Rough figures, taken from calculations and perturbed at random

zinc-blende GaAs in F-43m, B on Ga's site next to Ga on As's site by approximate HSE06 (remark: B_Ga–Ga_As can rearrange into a lower defect) -> binding energy E_b for (B_{Ga}-Ga_{As})^{-} from B_{Ga}^{0} + Ga_{As}^{-} (> 0 is attractive) 0.43 eV
3C-silicon carbide in F-43m, P-B pair (PSi–BC) by approximate HSE06 -> binding energy E_b for Fermi level at the valence band maximum (> 0 is attractive) 0.14 eV
hexagonal gallium nitride, Mn-In pair (MnGa–InGa) by approximate HSE06 -> binding energy E_b for (In_{Ga}-Mn_{Ga})^{2+} from In_{Ga}^{0} + Mn_{Ga}^{2+} (> 0 is attractive) 0.17 eV
diamond cubic Si in Fd-3m, C on Si's site next to N on Si's site by approximate HSE06 -> binding energy E_b for (C_{Si}-N_{Si})^{0} from C_{Si}^{0} + N_{Si}^{0} (> 0 is attractive) 0.21 eV
monoclinic ordered Hf0.5Zr0.5O2 in Pc, W-Sc pair (WHf–ScHf), an ordered alloy by approximate HSE06 (remark: some electrons of Sc_Hf–W_Hf(-5) may be the host's own; some electrons of W_Hf(-4) may be the host's own) -> binding energy E_b for (Sc_{Hf}-W_{Hf})^{5-} from Sc_{Hf}^{-} + W_{Hf}^{4-} (> 0 is attractive) -0.51 eV
cubic diamond (carbon), C-Al pair (C_{i}–Al_{C}) by approximate HSE06 -> binding energy E_b for (Al_{C}-C_{i})^{2-} from Al_{C}^{-} + C_{i}^{-} (> 0 is attractive) 1.71 eV
hexagonal lanthanum oxide in P-3m1, H-Zr pair (H_{i}–Zr_{La}) by approximate HSE06 -> binding energy E_b for (Zr_{La}-H_{i})^{2-} from Zr_{La}^{-} + H_{i}^{-} (> 0 is attractive) 0.13 eV
zinc-blende GaP in F-43m, S on P's site next to S on P's site by approximate HSE06 -> binding energy E_b for Fermi level at the valence band maximum (> 0 is attractive) -0.84 eV
monoclinic HfO2 in P21/c, Ca on Hf's site next to interstitial F by approximate HSE06 (remark: Ca_Hf–F_i can rearrange into a lower defect; F_i can rearrange into a lower defect) -> binding energy E_b for (Ca_{Hf}-F_{i})^{3-} from Ca_{Hf}^{2-} + F_{i}^{-} (> 0 is attractive) -0.01 eV
rhombohedral lanthanum aluminate in R-3c, N-Ca pair (NO–CaLa) by approximate HSE06 -> binding energy E_b for Fermi level at the conduction band minimum (> 0 is attractive) -0.04 eV
β-gallium oxide in C2/m, F-F pair (FO–FO) by approximate HSE06 -> binding energy E_b for neutral pair from neutral constituents (> 0 is attractive) -0.47 eV
monoclinic IGZO in P2/m, F-F pair (FO–FO), an ordered alloy by approximate HSE06 -> binding energy E_b for Fermi level at the valence band maximum (> 0 is attractive) -0.05 eV
alpha-alumina, Ca-C pair (CaAl–CAl) by approximate HSE06 -> binding energy E_b for (C_{Al}-Ca_{Al})^{3+} from C_{Al}^{2+} + Ca_{Al}^{+} (> 0 is attractive) 0.45 eV
alpha-germanium, Sb–vacancy pair (E center) (VGe–SbGe) by approximate HSE06 -> binding energy E_b for neutral pair from neutral constituents (> 0 is attractive) 1.82 eV
w-aluminum nitride, nitrogen–aluminum divacancy (VN–VAl) by approximate HSE06 (remark: v_Al can rearrange into a lower defect) -> binding energy E_b for (Vac_{Al}-Vac_{N})^{2+} from Vac_{Al}^{+} + Vac_{N}^{+} (> 0 is attractive) 3.23 eV
zinc-blende indium phosphide, Si-Se pair (SiIn–SeP) by approximate HSE06 -> binding energy E_b for Fermi level at the valence band maximum (> 0 is attractive) -0.92 eV
hexagonal boron nitride, N-C pair (NB–CB) by approximate HSE06 (remark: some electrons of C_B–N_B(-2) may be the host's own; the host may rearrange around N_B(-1)) -> binding energy E_b for (C_{B}-N_{B})^{2-} from C_{B}^{-} + N_{B}^{-} (> 0 is attractive) 2.36 eV
bixbyite yttrium oxide, Si-Hf pair (SiY–HfY) by approximate HSE06 -> binding energy E_b for (Hf_{Y}-Si_{Y})^{2-} from Hf_{Y}^{-} + Si_{Y}^{-} (> 0 is attractive) 0.75 eV
low quartz (silica), P-B pair (PSi–BSi) by approximate HSE06 -> binding energy E_b for (B_{Si}-P_{Si})^{0} from B_{Si}^{-} + P_{Si}^{+} (> 0 is attractive) 1.47 eV
zinc-blende aluminum arsenide in F-43m, C-C pair (CAs–CAs) by approximate HSE06 -> binding energy E_b for Fermi level in the middle of the gap (> 0 is attractive) -0.14 eV
β-silicon nitride in P6_3/m, vacancy-C pair (VN–CN) by approximate HSE06 -> binding energy E_b for (C_{N}-Vac_{N})^{-} from C_{N}^{-} + Vac_{N}^{0} (> 0 is attractive) 0.42 eV
cubic scandium oxide, vacancy-Mg pair (VO–MgSc) by approximate HSE06 -> binding energy E_b for neutral pair from neutral constituents (> 0 is attractive) 3.99 eV
m-zirconia, F-C pair (F_{i}–C_{O}) by approximate HSE06 (remark: C_O–F_i(0) can rearrange into a lower defect; the host may rearrange around C_O–F_i(0); C_O–F_i can rearrange into a lower defect; the host may rearrange around F_i(0); F_i can rearrange into a lower defect) -> binding energy E_b for neutral pair from neutral constituents (> 0 is attractive) 3.34 eV
cubic calcium fluoride in Fm-3m, O-Na pair (OF–NaCa) by approximate HSE06 (remark: the host may rearrange around Na_Ca–O_F(0)) -> binding energy E_b for neutral pair from neutral constituents (> 0 is attractive) 1.95 eV
wurtzite zinc oxide, H-In pair (H_{i}–In_{Zn}) by approximate HSE06 -> binding energy E_b for neutral pair from neutral constituents (> 0 is attractive) -0.19 eV
zinc-blende gallium antimonide, Zn-Ga pair (ZnGa–GaSb) by approximate HSE06 (remark: Ga_Sb(0) may not be converged) -> binding energy E_b for (Ga_{Sb}-Zn_{Ga})^{-} from Ga_{Sb}^{0} + Zn_{Ga}^{-} (> 0 is attractive) 0.48 eV
2H-WS2 in P63/mmc, Nb on W's site next to O on S's site by approximate HSE06 -> binding energy E_b for Fermi level at the valence band maximum (> 0 is attractive) 0.26 eV
zinc-blende Si0.5Ge0.5 in F-43m, H-vacancy pair (H_{i}–Vac_{Si}), an ordered alloy by approximate HSE06 -> binding energy E_b for (Vac_{Si}-H_{i})^{0} from Vac_{Si}^{-} + H_{i}^{+} (> 0 is attractive) 1.8 eV
tetragonal zirconium silicate in I4_1/amd, vacancy-La pair (VO–LaZr) by approximate HSE06 -> binding energy E_b for (La_{Zr}-Vac_{O})^{+} from La_{Zr}^{-} + Vac_{O}^{2+} (> 0 is attractive) 0.99 eV